Estimates for ideal, clean interfaces

1. VTc (100)/Sc3InN (110) junction: ML-r2SCAN+rVV10 W_sep 2.9 J/m²
2. I4/mmm Gd2BiO2(001) on Fm-3m Li2Te(111): ML-r2SCAN+rVV10 (remark: this method failed a lab check: work of separation) W_sep 0.8 J/m²
3. Pnnm CrB4(101) on Fm-3m LiF(100): ML-r2SCAN+rVV10 (remark: this method failed a lab check: work of separation) W_sep 0.5 J/m²
4. titanium disilicide (001) (Fddd)/Nb4N5 (100) junction: ML-r2SCAN+rVV10 W_sep 2.4 J/m²
5. thallium hexachloroplatinate (100)/calcium oxide (100) junction: ML-r2SCAN+rVV10 W_sep 0.4 J/m²
6. niobium disilicide (10-10)/Ta3B2 (100) junction: ML-r2SCAN+rVV10 W_sep 5.1 J/m²
7. YPd3 (111)/aluminum arsenide (110) junction: ML-r2SCAN+rVV10 (remark: this method failed a lab check: work of separation) W_sep 1.9 J/m²
8. vanadium phosphide (10-10)/cadmium silicon arsenide (101) junction: ML-r2SCAN+rVV10 (remark: this method failed a lab check: work of separation) W_sep 1 J/m²
9. Nb3S4 (10-10)/gallium antimonide (110) junction: ML-r2SCAN+rVV10 (remark: this method failed a lab check: work of separation) W_sep 1 J/m²
10. copper monotelluride (001)/Co2Al9 (011) junction: ML-r2SCAN+rVV10 W_sep 0.8 J/m²
11. HfSiS (001)/Nb5Ge3 (110) junction: ML-r2SCAN+rVV10 W_sep 1.9 J/m²
12. tantalum monoboride (111)/TiRu (110) junction: ML-r2SCAN+rVV10 W_sep 4.7 J/m²
13. KInTe2 (100)/CaCd2P2 (0001) junction: ML-r2SCAN+rVV10 W_sep 0.5 J/m²
14. iridium (111)/trigonal silica (01-11) junction: ML-r2SCAN+rVV10 (remark: this method failed a lab check: work of separation) W_sep 1.8 J/m²
15. R-3m KNdTe2(10-14) on I-42d MgSiAs2(110): ML-r2SCAN+rVV10 W_sep 0.5 J/m²
16. rubidium calcium fluoride (110)/copper gallium oxide (01-12) junction: ML-r2SCAN+rVV10 W_sep 1.1 J/m²